| compound | symmetry | system | method | remark | result |
|---|---|---|---|---|---|
| In₄PtS₃ | I4/mmm | - | ML-r2SCAN+rVV10 | - | modulus of rigidity 31.7 GPa |
| K₃AgNp₂O₉(0001) | P3̄m1 | - | ML-r²SCAN | - | IP 4.77 eV |
| SrMg₂AsPt | I4mm | - | ML-r²SCAN | - | modulus of rigidity 31.9 GPa |
| K₂CuPS₂Cl₄ | C2 | - | ML-HSE06 | - | predicted VBM–CBM gap 3.00 eV |
| TeSe3 | P-1 | interstitial H | ML-r2SCAN with HSE06 band edges | further charges may be stable | E(+1/0) - E_VBM 0.61 eV |
| interface of Ge with Ge₀.₁₂₅Si₀.₈₇₅ grown on Ge(110) | - | - | ML-HSE06 with spin–orbit coupling | this method failed a lab check | VBO (Ge − Si₀.₈₇₅Ge₀.₁₂₅) 0.50 eV |
| interface of In₀.₅Al₀.₁₂₅Ga₀.₃₇₅As with AlSb₀.₅P₀.₅ grown on GaSb(001) | - | - | ML-HSE06 with spin–orbit coupling | this method failed a lab check | CBO (AlP₀.₅Sb₀.₅ − In₀.₅Al₀.₁₂₅Ga₀.₃₇₅As) 0.60 eV |
| interface of Hg₀.₁₈₇₅Zn₀.₈₁₂₅S₀.₂₅Se₀.₇₅ with AlAs₀.₀₆₂₅P₀.₈₁₂₅Sb₀.₁₂₅ grown on Si(001) | - | - | ML-HSE06 with spin–orbit coupling | this method failed a lab check | CBO (AlAs₀.₀₆₂₅P₀.₈₁₂₅Sb₀.₁₂₅ − Hg₀.₁₈₇₅Zn₀.₈₁₂₅S₀.₂₅Se₀.₇₅) 0.12 eV |
| KNb₃AgBr₇O₅ | P1̄ | - | ML-r²SCAN | without LO-TO splitting | highest Γ-point phonon frequency 901 cm-1 |
| beta-wolfram | - | dilute Co dopant | ML-r²SCAN | - | ΔH_sol (elemental solute reference) 0.76 eV |
| amorphous Si77Sn17Al6 oxide | - | - | ML-r²SCAN | a learned potential made the glass | total dielectric constant (electronic + ionic) 5.03 |
| niobium-silicon-boron glass (5 at.% Nb, 86 at.% Si and 9 at.% B) | - | - | ML-r²SCAN | a learned potential made the glass | formation energy per atom 0.26 eV/atom |
| Ni solute in Ru at 550 K | - | - | ML-r²SCAN | - | free energy of grain boundary segregation -0.38 eV |
| amorphous Sn60Se40 | - | - | ML-r2SCAN+rVV10 | a learned potential made the glass | density 5.65 g cm⁻³ |
| quartz-type GeO₂(0001)/Sn(100) interface | - | - | ML-r2SCAN+rVV10 | this method failed a lab check | interfacial work of separation 0.31 J/m^2 |
| CsMo₃Se₃ | P6₃/m | neutral missing Cs atom, Cs-rich | ML-r²SCAN | - | energy of formation 2.28 eV |
| cupric selenate | P2/c | copper–selenium anti-site defect pair, charge: 0 | ML-r²SCAN | - | defect formation energy E_form of a closely spaced antisite pair 2.74 eV |
| Be5Te4Se | I41/acd | - | ML-r2SCAN and r2SCAN+rVV10 | - | static relative permittivity 8.2 |
| LiGaO₂(010)/W(110) interface | - | - | ML-r2SCAN+rVV10 | this method failed a lab check | interfacial work of separation 2.16 J/m^2 |
| Ba₃CaTi₂HN₅ | Pmc2₁ | - | ML-r²SCAN | - | static relative permittivity 19.4 |
| a-La₂Ca₂O₅ deposited on monolayer WS₂ | - | - | ML-r2SCAN with hybrid band edges | a learned potential made the glass; this method failed a lab check | CBO (La₂Ca₂O₅ − WS₂) 3.19 eV |
| La₃Yb₈ | Immm | - | ML-r²SCAN | - | B_0 24.1 GPa |
| amorphous Te11Se89 | - | - | ML-r2SCAN with HSE06's shift | a learned potential made the glass; this method failed a lab check | predicted Tauc gap 1.23 eV |
| TiVS₄ bilayer | - | - | ML-r2SCAN+rVV10 | this method failed a lab check | work of adhesion 0.345 J/m^2 |